Estimated by a model fitted to DFT

## NbFeSb (110) [F-43m]/Rb₂HgO₂ (001) [I4/mmm] interface
ML-predicted r2SCAN+rVV10 results
work of separation: 0.3 J m⁻²

## SiC₂N₄ (110) [Pn-3m]/SrTiO₃ (110) [Pm-3m] interface
ML-predicted r2SCAN+rVV10 results
work of separation: 1.02 J m⁻²

## P21/m ZrS3(001) on Pm-3m RbAu(110)
ML-predicted r2SCAN+rVV10 results
work of separation: 0.45 J m⁻²

## Ag₂F (10-10) [P-3m1]/Sr₃Sn₂O₇ (100) [Cmcm] interface
ML-predicted r2SCAN+rVV10 results
remark: this method failed a lab check: work of separation
work of separation: 1.19 J m⁻²

## MgSb₂O₆ (100) [P4₂/mnm]/BaSe (100) [Fm-3m] interface
ML-predicted r2SCAN+rVV10 results
work of separation: 0.79 J m⁻²

## Li₃NbO₄ (110) [I-43m]/Ag₂SO₄ (011) [Fddd] interface
ML-predicted r2SCAN+rVV10 results
work of separation: 0.8 J m⁻²

## VB (010) [Cmcm]/PrOI (001) [P4/nmm] interface
ML-predicted r2SCAN+rVV10 results
remark: this method failed a lab check: work of separation
work of separation: 0.72 J m⁻²

## Mo (110) [Im-3m]/Rb₂O (110) [Fm-3m] interface
ML-predicted r2SCAN+rVV10 results
remark: this method failed a lab check: work of separation
work of separation: 1.17 J m⁻²

## NaScO₂ (0001) [R-3m]/ZnO (0001)A [P6₃mc] interface
ML-predicted r2SCAN+rVV10 results
work of separation: 1.52 J m⁻²

## MoO₂ (001) [P4₂/mnm]/Co₂FeSi (111) [Fm-3m] interface
ML-predicted r2SCAN+rVV10 results
work of separation: 3.16 J m⁻²

## P21/c Co2Al9(101) on P-3m1 TiS2(0001)
ML-predicted r2SCAN+rVV10 results
remark: this method failed a lab check: work of separation
work of separation: 1.63 J m⁻²

## IrGe (101) [Pnma]/CaAgP (10-10) [P-62m] interface
ML-predicted r2SCAN+rVV10 results
remark: this method failed a lab check: work of separation
work of separation: 2.16 J m⁻²

## TiSi (001) [Pnma]/ZrO₂ (111) [Fm-3m] interface
ML-predicted r2SCAN+rVV10 results
remark: this method failed a lab check: work of separation
work of separation: 1.72 J m⁻²

## Cd (0001)/TiB (101) (FeB structure)
ML-predicted r2SCAN+rVV10 results
remark: this method has passed no lab check, and failed one on pairs that react
work of separation: 2.14 J m⁻²

## I4/mcm Hf2Si(001) on Fm-3m TiN(100)
ML-predicted r2SCAN+rVV10 results
work of separation: 3.43 J m⁻²

## V₃Si (111) [Pm-3n]/Co (111) [Fm-3m] interface
ML-predicted r2SCAN+rVV10 results
work of separation: 4.44 J m⁻²

## Hf₂Si (001) [I4/mcm]/Mg₂NF (001) [I4₁/amd] interface
ML-predicted r2SCAN+rVV10 results
remark: this method failed a lab check: work of separation
work of separation: 2.05 J m⁻²

## Fm-3m BaO(100) on P-4m2 InGaP2(001) [zincblende (100)]
ML-predicted r2SCAN+rVV10 results
work of separation: 1.3 J m⁻²

## TaRuSb (110) [F-43m]/Ba₂SnO₄ (001) [I4/mmm] interface
ML-predicted r2SCAN+rVV10 results
work of separation: 1.65 J m⁻²

## Im-3m Mo(110) on I-42d AgGaS2(110)
ML-predicted r2SCAN+rVV10 results
remark: this method failed a lab check: work of separation
work of separation: 2.86 J m⁻²

## Fd-3m LiZn(111) on Fm-3m La(111)
ML-predicted r2SCAN+rVV10 results
work of separation: 1.45 J m⁻²

## ErMg (111) [Pm-3m]/GeO₂ (101) [P4₂/mnm] interface
ML-predicted r2SCAN+rVV10 results
remark: this method failed a lab check: work of separation
work of separation: 4.15 J m⁻²

## Hf₂Si (211) [I4/mcm]/Hf (10-10) [P6₃/mmc] interface
ML-predicted r2SCAN+rVV10 results
work of separation: 3.74 J m⁻²

## Gd₂BiO₂ (101) [I4/mmm]/YB₄ (100) [P4/mbm] interface
ML-predicted r2SCAN+rVV10 results
work of separation: 2.39 J m⁻²